Predictions of a model fitted to DFT (not simulated directly):

crystalline Mo3WN4 in contact with ZrO2
functional: ML-r2SCAN meta-GGA
remark: a learned potential made the glass
work of separation W_sep without relaxation: 2.41 J m⁻²

MoSi on amorphous Al2O3
functional: ML-r2SCAN meta-GGA
remark: a learned potential made the glass
work of separation W_sep without relaxation: 1.13 J m⁻²

Mo3Sr in contact with SiO2
functional: ML-r2SCAN meta-GGA
remark: a learned potential made the glass
work of separation W_sep without relaxation: 2.23 J m⁻²

largely disordered Re3Y on amorphous HfO2
functional: ML-r2SCAN meta-GGA
remark: a learned potential made the glass
work of separation W_sep without relaxation: 4.04 J m⁻²

IrSr in contact with ZrO2, with 2 O/nm² at the interface
functional: ML-r2SCAN meta-GGA
remark: a learned potential made the glass
work of separation W_sep without relaxation: 2.89 J m⁻²

W3Zr in contact with HfO2, with 7 O/nm² at the interface
functional: ML-r2SCAN meta-GGA
remark: a learned potential made the glass
work of separation W_sep without relaxation: 3.26 J m⁻²

crystalline YN in contact with ZrO2
functional: ML-r2SCAN meta-GGA
remark: a learned potential made the glass
work of separation W_sep without relaxation: 2.61 J m⁻²

In3Hf in contact with Al2O3
functional: ML-r2SCAN meta-GGA
remark: a learned potential made the glass
work of separation W_sep without relaxation: 0.63 J m⁻²